Values estimated by a neural network for known or invented materials (not first-principles results).

Calculations on the LaLuO3/BaTi0.75Sn0.25O3 heterojunction on PrScO3(001) with an ML model of a dielectric-dependent hybrid with spin–orbit coupling (remark: this method failed a lab check) yield a valence band offset Ev(LaLuO3) − Ev(BaSn0.25Ti0.75O3) of 0.41 eV.
Calculations on Ca3RuO6 [R-3, No. 148] with ML-r²SCAN yield a bulk modulus B of 116 GPa.
With ML-r²SCAN, we obtain for LiNiRhCl6 [P-31c] an electron effective mass of 8.1 mₑ.
Calculations on the Sr0.5Ba0.5HfO3/Sr0.5Ba0.5ZrO3 heterojunction on SrTiO3(001) with an ML model of a dielectric-dependent hybrid with spin–orbit coupling (remark: this method failed a lab check) yield a conduction band offset Ec(Ba0.5Sr0.5ZrO3) − Ec(Ba0.5Sr0.5HfO3) of -0.45 eV.
With ML-HSE06, we obtain for Ac2Ti3O9 [P-3m1] an electronic dielectric constant of 5.52.
Calculations on amorphous Y0.48Si0.41Al0.11OxNy (N/(N+O) = 0.38) with ML-r²SCAN (remark: a learned potential made the glass) yield an energy of formation per atom of -2.62 eV per atom.
Calculations on La10O12(TeO4)3 [C2, No. 5] with ML-HSE06 yield an electronic dielectric constant of 3.73.
Calculations on the (111) surface of Mn2Ni2InSb [P4mm, No. 99] with ML-r²SCAN yield a work function Φ of 4.23 eV.
Calculations on the (0001) surface of Ca2PdAl3 [P6_3/mmc, No. 194] with ML-r²SCAN yield a work function Φ of 2.56 eV.
Calculations on Na4ZnP2 [R-3m, No. 166] with ML-r²SCAN yield an electron effective mass of 0.28 mₑ.
Calculations on amorphous Zr0.84La0.16OxNy (N/(N+O) = 0.43) with ML-r2SCAN with HSE06's shift (remark: a learned potential made the glass; this method failed a lab check) yield a predicted Eg (Tauc) of 3.11 eV.
Calculations on the Ti2N(101)/Pt(111) interface with ML-r2SCAN+rVV10 (remark: this method failed a lab check) yield an interface separation energy of 4.48 J/m2.